Estimates for ideal, clean interfaces

We ran surrogate r2SCAN+rVV10 on Pm-3m TiIr3(111) on Pm-3m TaIr3(100) and found that its ideal work of separation is 5.95 J m-2.
We ran surrogate r2SCAN+rVV10 on P4/mmm NbIr(101) on R-3m MgCN2(11-20) (remark: this method failed a lab check: work of separation) and found that its ideal work of separation is 1.28 J m-2.
We ran surrogate r2SCAN+rVV10 on orthorhombic Ag3Sn(100) deposited on cubic ZrRh3(110) and found that its ideal work of separation is 3.13 J m-2.
When orthorhombic LaAsTe(001) deposited on rhombohedral TlBiS2(10-14) is calculated with surrogate r2SCAN+rVV10, the ideal work of separation is 0.8 J m-2.